Estimated by a model fitted to DFT

[ML-HSE06] zinc-blende SiGe, one Sc atom in place of a host Ge atom and the C-on-Si substitution on neighbouring sites, an ordered alloy: neutral binding energy = 0.67 eV